Compound & Space group & System & Theory & Result \\
\hline
Rh & Fm-3m & dilute Ta solute & ML-r²SCAN & solution energy relative to the elemental solute -2.3 eV \\
YGa$_{7}$Tl$_{8}$F$_{32}$ & P$\bar{4}$2$_{1}$c & - & ML-r²SCAN & estimated band gap 4.8 eV \\
Sn$_{3}$NiY$_{2}$ & P$\bar{6}$ & - & ML-r²SCAN & estimated band gap 0.0 eV \\
RhCa$_{2}$O$_{2}$Br & R$\bar{3}$m & - & ML-r²SCAN & hole mass 4 m0 \\